Estimated by a model fitted to DFT

[estimated r2SCAN+rVV10] tetragonal Zr3Si(100) on cubic ZrIr3(100): interface separation energy = 5.53 J/m²
[estimated r2SCAN+rVV10] P213 PtAl(111) on Im-3m Na(111): interface separation energy = 1.71 J/m²
[estimated r2SCAN+rVV10] orthorhombic Nb2C(100) on cubic TaN(100): interface separation energy = 3.6 J/m²
[estimated r2SCAN+rVV10] hexagonal AlB2(0001) on cubic Rb2S(110) (remark: this method failed a lab check: work of separation): interface separation energy = 0.93 J/m²
[estimated r2SCAN+rVV10] fcc Au(111) on hexagonal Ta5N6(0001): interface separation energy = 2.81 J/m²
[estimated r2SCAN+rVV10] β-Mo2N(001) on tetragonal Nb4N5(100): interface separation energy = 2.42 J/m²
[estimated r2SCAN+rVV10] film of Al(001) on BeAl2O4(100) (remark: this method failed a lab check: a work of adhesion's change between two substrates): work of interfacial separation per unit area = 1.65 J/m²
[estimated r2SCAN+rVV10] Fd-3m SrPd2(100) on Fd-3m ZrW2(100): interface separation energy = 4.18 J/m²
[estimated r2SCAN+rVV10] I4/mcm Ni2B(211) on P63/mmc La(0001): interface separation energy = 3.45 J/m²
[estimated r2SCAN+rVV10] Pbcn Mo2C(101) on Pm-3m NdZn(111): interface separation energy = 3.44 J/m²
[estimated r2SCAN+rVV10] cubic ZrB12(110) on monoclinic ZrSe3(001) (remark: this method failed a lab check: work of separation): interface separation energy = 1.33 J/m²
[estimated r2SCAN+rVV10] Pnma FeB(001) on P4/mbm Mo3B2(100): interface separation energy = 3.78 J/m²
[estimated r2SCAN+rVV10] hexagonal ScTe(10-13) on tetragonal FePt(100): interface separation energy = 3.17 J/m²
[estimated r2SCAN+rVV10] hexagonal WC(10-10) on cubic SrMg(111): interface separation energy = 2.55 J/m²
[estimated r2SCAN+rVV10] film of Y(0001) on MgO(110) (remark: this method failed a lab check: a work of adhesion's change between two substrates): work of interfacial separation per unit area = 2.32 J/m²
[estimated r2SCAN+rVV10] cubic YP(100) on cubic GaAs(100) (remark: this method failed a lab check: work of separation): interface separation energy = 1.25 J/m²
[estimated r2SCAN+rVV10] tetragonal ZnGeAs2(101) on tetragonal CuGaSe2(101): interface separation energy = 0.68 J/m²
[estimated r2SCAN+rVV10] film of Cu3Au(111) on ZnWO4(010) (remark: this method failed a lab check: a work of adhesion's change between two substrates): work of interfacial separation per unit area = 0.77 J/m²
[estimated r2SCAN+rVV10] TaN(10-10) [P-6m2] on perovskite LaLuO3(100) (remark: this method failed a lab check: work of separation): interface separation energy = 1.47 J/m²
[estimated r2SCAN+rVV10] P-31m Ta2N(10-10) on Pnma Ca2Ge(001) (remark: this method failed a lab check: work of separation): interface separation energy = 2.08 J/m²
[estimated r2SCAN+rVV10] P42/mnm GeO2(101) on R-3m SmSI(0001): interface separation energy = 0.19 J/m²
[estimated r2SCAN+rVV10] D8m V5Si3(100) on cubic PbTe(100) (remark: this method failed a lab check: work of separation): interface separation energy = 2.27 J/m²
[estimated r2SCAN+rVV10] delafossite PtCoO2(01-12) on hexagonal Ta2AlC(0001): interface separation energy = 4.35 J/m²
[estimated r2SCAN+rVV10] rhombohedral Sb(0001) on rhombohedral MoB2(10-14): interface separation energy = 1.2 J/m²
[estimated r2SCAN+rVV10] Fm-3m LiBr(100) on I4/mmm Ba2ZrS4(001): interface separation energy = 0.37 J/m²
[estimated r2SCAN+rVV10] monoclinic PbTi3O7(001) on trigonal MgAl2C2(0001): interface separation energy = 1.3 J/m²
[estimated r2SCAN+rVV10] tetragonal Si3Ge(112) [diamond structure (110)] on cubic GaN(110): interface separation energy = 2.57 J/m²
[estimated r2SCAN+rVV10] orthorhombic CaTi2O4(001) on tetragonal FePt(001): interface separation energy = 2.75 J/m²
[estimated r2SCAN+rVV10] bcc Nb(110) on orthorhombic SrSn(010): interface separation energy = 1.54 J/m²
[estimated r2SCAN+rVV10] hexagonal SrPd5(0001) on α-Al(111): interface separation energy = 4.39 J/m²
[estimated r2SCAN+rVV10] film of Ca(111) on MgWO4(−111) (remark: this method failed a lab check: a work of adhesion's change between two substrates): work of interfacial separation per unit area = 1.74 J/m²
[estimated r2SCAN+rVV10] cubic Ba3SnO(110) on cubic PdCu3(110): interface separation energy = 1.55 J/m²